These calculated values have been blurred a little, so none is exact

monoclinic HfO2, interstitial F atom next to Ti on the Hf sublattice by approximate HSE06 (remark: Ti_Hf–F_i can rearrange into a lower defect; F_i can rearrange into a lower defect) -> stabilization energy of the pair in Ti_Hf(-1) + F_i(-1) → Ti_Hf–F_i(-2) 0.01 eV